Estimates, from a fitted model

# ML-estimated Young's modulus [GPa]; ML-estimated atomic volume [Å³]
Cs3MnMo6N6: 92, 18.12
Cr6Si5: 292, 12.23
Ga2Os3Y (space group P6/mmm, no. 191): 213, 16.74
Ta0.87Fe0.13: 218, 17.29
HfMoS2: 188, 16.79
Sc2Ir: 80, 19.56
AlC4GeMo6: 280, 12.06
Tb2MgSi2: 147, 21.7
Si0.7Sn0.3: 111, 23.7
Hf0.58Zr0.42B2: 536, 9.97
Dy3B2C3: 188, 13.68
Li4InN4Cl: 86, 12.42
DyO0.679N0.021H1.6: 138, 11.24
Al2Co2O3: 251, 9.86
In4C3 (space group R-3m, no. 166): 130, 16.91
KTi8: 87, 20.1
RbSmAs2O7: 70, 16.11
Ba4IrO6: 100, 17.22
Cr0.85O0.15N0.97 (space group Fm-3m): 357, 8.88
Mg1.9Zn0.1Sn: 64, 25.6
HfNbNTiRhC5 (space group Fm-3m, no. 225): 351, 10.31
CrFeCu: 181, 12.26
Hf3Si0.62Ge0.38C2: 305, 14.31
Mn0.7Ce0.3: 79, 18.26